Machine-learning estimates, not calculations

monoclinic ZrO2 (space group P21/c, monoclinic), pair made of a substitutional carbon impurity at the oxygen site and a substitutional copper impurity at the zirconium site (C_O–Cu_Zr) by ML-predicted hybrid DFT (HSE06) (remark: shallow levels aren't counted) -> (+/0) donor level above the valence band 3.43 eV
HfZrO4 (space group Pc, monoclinic), pair made of a substitutional arsenic impurity at the zirconium site and a substitutional lanthanum impurity at the hafnium site (As_Zr–La_Hf), chemically ordered alloy by ML-estimated hybrid DFT (HSE06) (remark: shallow levels aren't counted) -> (+/0) donor level above the valence band 0.69 eV